Q: What does ML-r2SCAN+U and HSE06 give for SnMnLaSrO6 (P1)?
A: The IR intensity summed over all modes is 8598 km/mol.